compound; space group; method; photon energy at which the direct absorption coefficient reaches 1 μm⁻¹ [eV]
AcNa2O6Pu; Pmc2_1; ML-r2SCAN shifted to the HSE06 gap; 3.30
Na4SSe4W; P2_12_12_1; ML-r2SCAN shifted to the HSE06 gap; 2.06
O5Sb2Sr2; P2_1/c; ML-r2SCAN+rVV10 shifted to the HSE06 gap; 3.16
Cr4O7Sn; Pmn2_1; ML-r2SCAN shifted to the HSE06 gap; 2.63
Pb2Rb2S6U; C2/m; ML-r2SCAN+rVV10 shifted to the HSE06 gap; 2.42
FeO3Pd; Pmmn; ML-r2SCAN+rVV10 shifted to the HSE06 gap; 1.61
ordered NBr0.5Cl0.5; C2/c; ML-r2SCAN+rVV10 shifted to the HSE06 gap; 3.64
Fr2SrTh2Mo6O24; P-1; ML-r2SCAN shifted to the HSE06 gap; 5.06
GaGeNSr2; P2_1/m; ML-r2SCAN+rVV10 shifted to the HSE06 gap; 1.23
Ge13H10ClN3O3; P-1; ML-r2SCAN+rVV10 shifted to the HSE06 gap; 2.66
Ag23CuS8Br8; Cm; ML-r2SCAN shifted to the HSE06 gap; 1.56
Ag2GeSe2Te; Cmc2_1; ML-r2SCAN shifted to the HSE06 gap; 1.04